Estimates for ideal, clean interfaces

Formula & Method & Remark & W_sep [J/m2] \\
\hline
cubic CoAl(100)/cubic NaCl(100) & surrogate r2SCAN+rVV10 & this method failed a lab check: work of separation & 0.89 \\
Fd-3m ZrMo2(110) on Fm-3m Be2C(111) & surrogate r2SCAN+rVV10 & this method failed a lab check: work of separation & 2.42 \\
Im-3m V(110) on Pmn21 Ag3AsS4(110) & surrogate r2SCAN+rVV10 & this method failed a lab check: work of separation & 3.65 \\
trigonal IrGe4(10-11)/orthorhombic Ti3B4(001) & surrogate r2SCAN+rVV10 & - & 2.96 \\
cubic LaSe(100)/cubic SrSe(100) & surrogate r2SCAN+rVV10 & this method failed a lab check: work of separation & 1.19 \\
Pm-3m ZrIr3(110) on P63/mcm Zr5Si3(10-10) & surrogate r2SCAN+rVV10 & - & 5.92 \\
orthorhombic Mo2C(010)/tetragonal TiH2(101) & surrogate r2SCAN+rVV10 & - & 3.39 \\
tetragonal TiSb2(101)/hexagonal Ti(10-10) & surrogate r2SCAN+rVV10 & - & 3.25 \\
cubic LaRh2(110)/hexagonal ZnO(11-20) & surrogate r2SCAN+rVV10 & this method failed a lab check: work of separation & 2.31 \\
Cu(001) on AlF3(11−20) (rhombohedral trifluoride structure) & surrogate r2SCAN+rVV10 & this method failed a lab check: a work of adhesion's change between two substrates & 0.31 \\
P-6m2 NbN(10-10) on Pnma SrZrO3(001) & surrogate r2SCAN+rVV10 & this method failed a lab check: work of separation & 1.26 \\
cubic CsAu(100)/cubic CdS(100) & surrogate r2SCAN+rVV10 & - & 1.38 \\
hexagonal NbSe2(0001)/orthorhombic BiInO3(010) & surrogate r2SCAN+rVV10 & this method failed a lab check: work of separation & 0.46 \\
cubic BP(110)/tetragonal Bi2O2Se(112) & surrogate r2SCAN+rVV10 & - & 0.62 \\
cubic PrCd(111)/tetragonal MnPt(101) & surrogate r2SCAN+rVV10 & - & 2.8 \\
hexagonal Ta2AlC(0001)/cubic LaRh2(100) & surrogate r2SCAN+rVV10 & - & 4.5 \\
hexagonal Lu(10-11)/monoclinic LaVO4(010) & surrogate r2SCAN+rVV10 & this method failed a lab check: work of separation & 2.56 \\
NiAl(110)/BaO-terminated BaSnO3(001) (cubic perovskite structure) interface & surrogate r2SCAN+rVV10 & this method failed a lab check: a work of adhesion's change between two substrates & 0.93 \\
Im-3m Fe(111) on Pm-3m RuAl(100) & surrogate r2SCAN+rVV10 & - & 4.68 \\
tetragonal NbRu(101)/cubic ZrO2(111) & surrogate r2SCAN+rVV10 & this method failed a lab check: work of separation & 2.16 \\
cubic BeSe(110)/cubic CdS(110) & surrogate r2SCAN+rVV10 & - & 0.28 \\
orthorhombic TaB(010)/tetragonal KAlF4(001) & surrogate r2SCAN+rVV10 & this method failed a lab check: work of separation & 0.33 \\
P21 HfZrO4(001) [ferroelectric hafnia (100)] on Cmcm CaSO4(010) & surrogate r2SCAN+rVV10 & - & 0.74 \\
rhombohedral As(0001)/cubic ScN(100) & surrogate r2SCAN+rVV10 & this method failed a lab check: work of separation & 0.66 \\
Fm-3m PtSn2(111) on R-3c Al2O3(0001) & surrogate r2SCAN+rVV10 & this method failed a lab check: work of separation & 1.29 \\
Tl(0001)/NbC(110) (rock salt structure) interface & surrogate r2SCAN+rVV10 & this method has passed no lab check, and failed one on pairs that react & 1.81 \\
Pm-3m TiRu(100) on P63/mmc Mg(10-10) & surrogate r2SCAN+rVV10 & - & 3.45 \\
I4/mcm TiSb2(110) on P4/nmm PbClF(001) & surrogate r2SCAN+rVV10 & this method failed a lab check: work of separation & 0.54 \\
orthorhombic CrB(010)/hexagonal Ti3Al(10-10) & surrogate r2SCAN+rVV10 & - & 5.36 \\
tetragonal ZrSiS(001)/tetragonal ZrO2(100) & surrogate r2SCAN+rVV10 & this method failed a lab check: work of separation & 0.8 \\
P42/mnm V8N(100) on Fd-3m Ti2C(100) & surrogate r2SCAN+rVV10 & - & 4.36 \\
P-6m2 TaN(10-10) on P-3m1 CaZn2As2(0001) & surrogate r2SCAN+rVV10 & this method failed a lab check: work of separation & 0.72 \\